Machine-learning estimates.

Compound & Symmetry & System & Method & Remark & Result \\
\hline
KCuTe2Ir2S2 & P21 & (001) surface & ML-r²SCAN+rVV10 & - & surface energy per unit area 0.5 J m-2 \\
HfMg$_2$Zr$_9$Ge$_6$O$_{34}$ & P$\bar{1}$, no. 2 & - & ML-DFT-r2SCAN & - & estimated energy gap 4.3 eV \\
TlCaP$_3$O$_9$ & P$\bar{6}$c2, no. 188 & - & ML-r²SCAN+D4 & - & heat of formation -2.5 eV atom⁻¹ \\
SnHg$_8$Te$_3$S$_{10}$ & P3m1, no. 156 & - & ML-r²SCAN+rVV10 & - & incompressibility 38 GPa \\
monoclinic HoP$_5$O$_{14}$ & C2/c, no. 15 & V$_{\mathrm{O}}$ defect, growth conditions most conducive to defect formation & ML-r²SCAN with HSE06 band edges & further charges may be stable & defect formation energy E^f for a mid-gap Fermi level 1.0 eV \\
Ru2RhSi3 & Fmmm & (131) surface & ML-r²SCAN+rVV10 & - & work function 5.0 eV \\
hexagonal Ti(0001) deposited on hexagonal BaAgP(11$\bar{2}$0), lattice match 2 & - & - & ML-r²SCAN+rVV10 & this method failed a lab check & work of separation W$_{sep}$ 2.5 J m-2 \\
CaGdErRu$_3$O$_{10}$ & P2$_1$/m, no. 11 & - & ML-r²SCAN and HSE06 & - & electronic dielectric constant 6.4 \\
Se$_4$H$_{10}$CdCl$_4$F$_6$P$_2$ & C2/c, no. 15 & - & ML-r²SCAN+rVV10 & without LO-TO splitting & highest optical phonon frequency at Γ 3039 cm^-1 \\
Si(100) with a Re overlayer, with Sc segregation & - & - & ML-DFT-r2SCAN & - & interfacial energy σ 0.6 J m-2 \\
Cu$_2$SnGe$_6$Pb$_3$Se$_{12}$ & C2, no. 5 & (001) surface & an ML model of the study of adsorption in HSE06+D4 (starting from r²SCAN's structures) & - & CO adsorption energy (HSE06+D4) -0.5 eV \\
TeCrAl4 & P6/mmm & - & ML-DFT-PBEsol & - & incompressibility 73 GPa \\